Estimates from a network trained on simulations for known or invented materials

We ran ML-HSE06 + spin-orbit coupling on In<sub>0.5</sub>Al<sub>0.3125</sub>Ga<sub>0.1875</sub>As/Cd<sub>0.6875</sub>Mg<sub>0.3125</sub>S<sub>0.875</sub>Se<sub>0.125</sub> on InP(001) (remark: this method failed a lab check) and found that its ΔE<sub>v</sub> (first layer relative to the second layer) is 1.4 eV.

We ran ML-HSE06 + spin-orbit coupling on Ga<sub>0.375</sub>In<sub>0.625</sub>As/ZnSe<sub>0.5625</sub>S<sub>0.4375</sub> on GaAs(001) (remark: this method failed a lab check) and found that its ΔE<sub>v</sub> (first layer relative to the second layer) is 1.3 eV.

We ran ML-HSE06 + spin-orbit coupling on In<sub>0.1875</sub>Al<sub>0.8125</sub>P<sub>0.8125</sub>Sb<sub>0.1875</sub>/In<sub>0.3125</sub>Al<sub>0.3125</sub>Ga<sub>0.375</sub>P on GaAs(001) (remark: this method failed a lab check) and found that its ΔE<sub>v</sub> (first layer relative to the second layer) is 0.2 eV.

When Ga<sub>0.25</sub>In<sub>0.75</sub>As/Al<sub>0.1875</sub>In<sub>0.8125</sub>P on In<sub>0.625</sub>Al<sub>0.375</sub>As(001) is calculated with ML-HSE06 + spin-orbit coupling (remark: this method failed a lab check), the ΔE<sub>v</sub> (first layer relative to the second layer) is 0.5 eV.

When In<sub>0.75</sub>Al<sub>0.1875</sub>Ga<sub>0.0625</sub>As/In<sub>0.625</sub>Al<sub>0.375</sub>As<sub>0.5</sub>Sb<sub>0.5</sub> on GaSb(001) is calculated with ML-HSE06 + spin-orbit coupling (remark: this method failed a lab check), the ΔE<sub>v</sub> (first layer relative to the second layer) is -0.2 eV.

When Cd<sub>0.3125</sub>Zn<sub>0.6875</sub>Se/Ge<sub>0.75</sub>Si<sub>0.25</sub> on Ge(001) is calculated with ML-HSE06 + spin-orbit coupling (remark: this method failed a lab check), the ΔE<sub>v</sub> (first layer relative to the second layer) is -1.2 eV.

We ran ML-HSE06 + spin-orbit coupling on Al<sub>0.6875</sub>In<sub>0.3125</sub>N/In<sub>0.1875</sub>Al<sub>0.6875</sub>Ga<sub>0.125</sub>N on GaN(0001) (remark: this method failed a lab check) and found that its ΔE<sub>v</sub> (first layer relative to the second layer) is 0.2 eV.

We ran ML-HSE06 + spin-orbit coupling on Zn0.125Mg0.875S/ZnS0.6875Se0.0625Te0.25 on MgS(001) (remark: this method failed a lab check) and found that its ΔE<sub>v</sub> (first layer relative to the second layer) is -1.7 eV.

We ran ML-HSE06 + spin-orbit coupling on GaP<sub>0.1875</sub>As<sub>0.8125</sub>/gallium arsenide on In<sub>0.25</sub>Al<sub>0.75</sub>P(001) (remark: this method failed a lab check) and found that its ΔE<sub>v</sub> (first layer relative to the second layer) is -0.1 eV.

We ran ML-HSE06 + spin-orbit coupling on Al<sub>0.9375</sub>In<sub>0.0625</sub>N/Zn<sub>0.9375</sub>Cd<sub>0.0625</sub>O on ZnO(0001) (remark: this method failed a lab check) and found that its ΔE<sub>v</sub> (first layer relative to the second layer) is -0.5 eV.

We ran ML-HSE06 + spin-orbit coupling on indium phosphide/cobalt on InP(001) (remark: this method failed a lab check) and found that its ΔE<sub>v</sub> (first layer relative to the second layer) is -0.2 eV.

We ran ML-HSE06 + spin-orbit coupling on gallium arsenide/Ga<sub>0.625</sub>Al<sub>0.375</sub>P on Ge(110) (remark: this method failed a lab check) and found that its ΔE<sub>v</sub> (first layer relative to the second layer) is 0.6 eV.

When InSb<sub>0.0625</sub>As<sub>0.9375</sub>/aluminum antimonide on InP(001) is calculated with ML-HSE06 + spin-orbit coupling (remark: this method failed a lab check), the ΔE<sub>v</sub> (first layer relative to the second layer) is -0.2 eV.

When Hg<sub>0.125</sub>Zn<sub>0.875</sub>S<sub>0.3125</sub>Se<sub>0.6875</sub>/silicon on Ge(110) is calculated with ML-HSE06 + spin-orbit coupling (remark: this method failed a lab check), the ΔE<sub>v</sub> (first layer relative to the second layer) is -0.9 eV.

When Hg<sub>0.5625</sub>Cd<sub>0.4375</sub>S<sub>0.75</sub>Se<sub>0.25</sub>/aluminum antimonide on InP(001) is calculated with ML-HSE06 + spin-orbit coupling (remark: this method failed a lab check), the ΔE<sub>v</sub> (first layer relative to the second layer) is -1.2 eV.

We ran ML-HSE06 + spin-orbit coupling on Zn0.75Cd0.25S0.5Te0.5/Al0.5Ga0.5Sb on In0.25Al0.75Sb(001) (remark: this method failed a lab check) and found that its ΔE<sub>v</sub> (first layer relative to the second layer) is -0.7 eV.